Estimates only: a machine-learned model predicted what each named method would give, and no value below is a calculation or measurement. Some random noise has been added.

The short answer is that the estimated r²SCAN+rVV10 relaxed separation energy per unit area for SrO-terminated SrTiO<sub>3</sub>(001) covered first with 7.7e14 atoms/cm² of N and then with NiAl(110) (remark: this method failed a lab check: a work of adhesion's change between two substrates) is about 1.07 J m⁻².
The estimated r2SCAN meta-GGA prediction for the interfacial segregation energy (energy at the preferred interface site, taking the semiconductor interior as zero) of one S atom in an interstitial position at the plane of contact between amorphous Ga<sub>2</sub>O<sub>3</sub> and Si(001) (remark: an idealized interface; a learned potential made the glass) is -2.7 eV.
Applied to a nearest-neighbor Ba_{Ge}–Hf_{i} pair in Ge, estimated HSE06 hybrid DFT gives the binding energy E_b (positive means attraction) for neutral defects as about 2.0 eV.
Within the estimated r2SCAN meta-GGA approximation, the interface segregation energy (lowest-energy interface site minus semiconductor bulk site) for the Au/Ge(001) heterointerface hosting one B atom in place of a host Ge atom (remark: an idealized interface) takes the value about -0.1 eV.
The association energy for neutral defects (positive = bound) obtained with estimated HSE06 hybrid DFT for a B atom occupying a Ge lattice site paired with a vanadium atom occupying a Ge lattice site in zincblende SiGe (modeled as an ordered alloy) is 1.0 eV.
For the interface segregation energy of substitutional Si at the Ge(001) face beneath a layer of amorphous TiZrO<sub>4</sub> (remark: an idealized interface; a learned potential made the glass), estimated r2SCAN meta-GGA yields -1.8 eV.
We consider a substitutional In atom sitting between the HfN film and the Si(110) surface (remark: an idealized interface), for which the estimated r2SCAN meta-GGA minimum segregation energy (interface minus semiconductor interior, at the most favourable site) is about -1.1 eV.
Property: segregation energy (minimum dopant energy over interface sites minus its energy within the semiconductor); system: Ga substituting for Ge where TiSi<sub>2</sub> meets Ge(001) (remark: an idealized interface); estimated r2SCAN meta-GGA value: about -0.59 eV.
With the estimated HSE06 hybrid DFT functional, the binding energy Eb (energy cost of separating the pair) for neutral pair from neutral constituents for a B-for-Sn substitution neighboring the Co interstitial (B_Sn–Coᵢ) in tetragonal tin monoxide works out to 0.2 eV.
Within the estimated HSE06 hybrid DFT approximation, the binding energy for the first-neighbour pair formed by an extra Sc atom on the monolayer and the Au_Te substitutional defect in 1L MoTe<sub>2</sub> (remark: all defects neutral) takes the value 1.6 eV.
[estimated HSE06 hybrid DFT] The pair binding energy for neutral pair from neutral constituents (positive if bound) for the Pd_i-Sc_i complex in zinc-blende Si0.5Ge0.5 (F-43m, long-range-ordered alloy) is about 1.3 eV.
The estimated HSE06 hybrid DFT number for the E<sub>b</sub> (energy released on pairing) for neutral pair from neutral constituents of hydrogen replacing tellurium complexed with silver at an interstitial site in cubic ZnTe is about 1.48 eV.
